Calculated results with some random noise added

## α-quartz SiO2, nearest-neighbour configuration of B substituting for Si and N occupying one O site
approximate HSE06 results
remark: B_Si–N_O(+2) has rearranged away from the named sites; the host may rearrange around B_Si–N_O(+2)
binding energy of the pair in charge state +2: 2.79 eV

## monoclinic HfO2 (space group P21/c), nearest-neighbor pair of an Y atom occupying a Hf site and substitutional Ba on the Hf sublattice
approximate HSE06 results
remark: Ba_Hf–Y_Hf(0) has rearranged away from the named sites; the host may rearrange around Ba_Hf–Y_Hf(0); the host may rearrange around Ba_Hf(+1); a lower state of Ba_Hf(+1) may be missing
association energy for Ba_Hf(+1) + Y_Hf(-1) → Ba_Hf–Y_Hf(0): 0.12 eV